A fitted model's guesses for possibly hypothetical materials (not simulated directly)

At the ML-r2SCAN+U level, SrTi3Mn3O12 (Cc) shows a transverse sound velocity of 4.0 km/s.
At the ML-r2SCAN+rVV10 level, BaCa5As4 (C2/m) shows an energy offset of the second conduction band from the first of 0.7 eV.
At the ML-r2SCAN+rVV10 level, Cd4Sb6Te5S8 (R-3m) shows an arithmetic mean of the phonon frequencies of 128 cm-1.
At the ML-r2SCAN level, TeON (P-6m2) shows a ρ of 4.3 g/cm³.
At the ML-r2SCAN level, Eu12GdO20 (I23) shows a widest phononic band gap of 33 cm-1.
According to ML-r2SCAN+rVV10 with HSE06 band edges, a N_Te center in Cu2ZrTe3 (C2/m) (defect formation energy minimized over growth conditions) (remark: further charges may be stable) has an E_f(q = +1, E_F = E_VBM) of 2.5 eV.
According to ML-r2SCAN shifted to the HSE06 gap, Sr2TiH8 (Immm) has an optical anisotropy Δn in the long-wavelength limit of 0.18.
At the ML-r2SCAN+rVV10 level, C14H9Cl2N3O3S (P-1) shows a cohesive energy (E_coh) of 5.0 eV atom⁻¹.
According to ML-r2SCAN, Sc2Pa7TlZn2O24 (P1) has an elastic modulus (E) of 168 GPa.
According to ML-r2SCAN, La3Rh2IrBi3 (P-62m) has an absorptive part ε_2 of the interband dielectric function averaged from 800 to 2500 nm of 22.
According to ML-r2SCAN+rVV10, GeSb6S10 (R-3m) has an elastic stiffness C13 of 18 GPa.
According to ML-r2SCAN+rVV10, TaMo4Se10 (R-3) has a D(E_F) of 0.29 per eV per atom.